Machine-learning estimates, not calculations

formula, space group, system, theory, remark, result
BeO, P63mc, "vacancy-mediated Cl_O (V_O partner), q = +3, wurtzite", surrogate r2SCAN, -, migration barrier 2.62 eV
bixbyite Y2O3, -, interstitial H atom immediately neighbouring the Ba_Y substitutional defect, ML-predicted HSE06, -, binding energy (positive if they attract) (between neutral defects) 4.82 eV
"zircon, ZrSiO4", -, complex of Fe in place of one Si atom and substitutional Ga on the Si sublattice, estimated HSE06, shallow levels aren't counted, transition level above valence band (+1/0) 0.57 eV
tetragonal ZrO2, -, In_Zr bound to a nearest-neighbour Zr vacancy with charge -5, ML-predicted HSE06, -, rate-limiting migration barrier 2.76 eV
4H-SiC, P63mc, single Cd atom replacing C with one F atom in place of a host C atom as its nearest neighbour, estimated HSE06, -, binding energy of the complex formed via Cd_C(0) + F_C(+2) → Cd_C–F_C(+2) 2.39 eV
wurtzite ZnO, P63mc, nearest-neighbor pair of interstitial Ni and Sn in place of one Zn atom, ML-predicted HSE06, -, binding energy (attraction positive) for Sn_Zn(+1) + Ni_i(0) → Sn_Zn–Ni_i(+1) 0.21 eV
bulk hexagonal BN, -, complex of a Ba atom occupying a B site and a Si_B substitution, estimated HSE06, shallow levels aren't counted, thermodynamic charge transition level (-1/-2) from the valence band 4.54 eV
monoclinic HfO2, P21/c, Sc_Hf-N_i complex, ML-estimated HSE06, shallow levels aren't counted, transition level above valence band (+2/+1) 1.41 eV
Ge-I, -, In occupying one Ge site as a nearest neighbour of substitutional Co on the Ge site, ML-estimated HSE06, -, binding energy (positive if they attract) (between neutral defects) 0.37 eV
cubic diamond (C), -, Sn on C's site next to interstitial Be, estimated HSE06, -, E_B (neutral) 0.38 eV
Si-I, -, nearest-neighbor pair of a Ni interstitial and interstitial Co, estimated HSE06, shallow levels aren't counted, ε(+1/0) above the valence band maximum 1.02 eV
zinc-blende InP, F-43m, Cu_i-H_i pair, estimated HSE06, shallow levels aren't counted, +2/0 transition level relative to the CBM (downward) 0.55 eV